# Estimates from a network trained on simulations for real and hypothetical materials

| compound | space group | theory | remark | result |
|---|---|---|---|---|
| CoPt5(103) slab | P4/mmm | ML-r²SCAN | - | vacuum work function 5.43 eV |
| Ba3Mo2O9 | C2 | ML-r²SCAN+U+rVV10 | - | bulk modulus K 76 GPa |
| VSb2 on GaN (10-10) | - | ML-r²SCAN | - | interfacial energy σ 1.41 J m⁻² |
| α-In2Se3 monolayer (tetrahedral In down) on a ZrC (100) electrode | - | ML-r²SCAN+rVV10 | - | unrelaxed work of separation W_sep 0.42 J m⁻² |
| Ba5SrTe2O12 | P-1 | ML-r²SCAN+rVV10 | - | effective mass of holes 6.5 m_e |
| B0.8Ge0.2O1.6 deposited on 4H-SiC | - | ML-r²SCAN with hybrid band edges | a learned potential made the glass; this method failed a lab check | ΔE_c (barrier for electrons) 2.71 eV |
| MgAu on Si (110), with Y segregation | - | ML-r²SCAN with HSE06 band edges | this method failed a lab check | n-SBH 0.56 eV |
| amorphous SiO2/HfO2 interface modified by an oxide layer of 75 at.% Gd and 25 at.% Tm on a cation basis | - | ML-r²SCAN | a learned potential made the glass; this method failed a lab check; the HfO2 is largely crystalline | change in threshold voltage -0.395 V |